Properties predicted by machine learning for real and hypothetical materials (not calculations):

ML-r2SCAN+rVV10 with HSE06 band edges run on Cu2Al2Te3F (space group C2), Si on Al's site (remark: further charges may be stable) finished: donor level (+/0) above E_v = 1.09 eV
ML-r2SCAN+rVV10 with HSE06 band edges run on Ba2NO6Y (space group C222_1), lanthanum incorporated on the barium sublattice (LaBa) (remark: further charges may be stable) finished: donor level (+/0) above E_v = 3.11 eV
ML-DD-RSH-CAM run on SeSiSr3 (space group Pnma), vacant selenium site (VSe) (remark: further charges may be stable) finished: donor level (+/0) above E_v = 0.71 eV
ML-r2SCAN with HSE06 band edges run on GeSi3O8 (space group P3221), Bi on Ge's site (remark: further charges may be stable) finished: donor level (+/0) above E_v = 2.71 eV
ML-r2SCAN with HSE06 band edges run on Na2PtH6 (space group Fm-3m), Mg on Na's site (remark: further charges may be stable) finished: donor level (+/0) above E_v = 4.48 eV
ML-r2SCAN+rVV10 with HSE06 band edges run on Cd3Ga2Te3Se2 (space group I222), F on Te's site (remark: further charges may be stable) finished: donor level (+/0) above E_v = 1.11 eV
ML-HSE06 run on O4Rh2Zn (space group Fd-3m), fluorine incorporated on the oxygen sublattice (FO) (remark: further charges may be stable) finished: donor level (+/0) above E_v = 2.11 eV
ML-DD-RSH-CAM run on O5Pb2Zr (space group I4/mmm), vacant oxygen site (VO) (remark: further charges may be stable) finished: donor level (+/0) above E_v = 1.76 eV
ML-DD-RSH-CAM run on Cu2In2Te3S (space group C2), Ga on In's site (remark: further charges may be stable) finished: donor level (+/0) above E_v = 0.01 eV
ML-HSE06 run on BiYS3 (space group P21/m), interstitial Bi (remark: further charges may be stable) finished: donor level (+/0) above E_v = 2.03 eV
ML-HSE06 run on Li26AgBi9 (space group P-62m), Sr on Ag's site (remark: further charges may be stable) finished: donor level (+/0) above E_v = 0.60 eV
ML-r2SCAN with HSE06 band edges run on CaF6Hf (space group Cmme), interstitial calcium (Ca_i) (remark: further charges may be stable) finished: donor level (+/0) above E_v = 8.23 eV
ML-r2SCAN+rVV10 with HSE06 band edges run on GeO (space group Pnma), germanium on the oxygen site (GeO) (remark: further charges may be stable) finished: donor level (+/0) above E_v = 0.53 eV
ML-DD-RSH-CAM run on BaCrHfO6 (space group P1), tantalum incorporated on the hafnium sublattice (TaHf) (remark: further charges may be stable) finished: donor level (+/0) above E_v = 2.57 eV
ML-r2SCAN with HSE06 band edges run on GeO2 (space group P42/mnm), Se on Ge's site (remark: further charges may be stable) finished: donor level (+/0) above E_v = 1.94 eV
ML-r2SCAN with HSE06 band edges run on HfSe3Sn (space group P-1), chlorine incorporated on the selenium sublattice (ClSe) (remark: further charges may be stable) finished: donor level (+/0) above E_v = 1.01 eV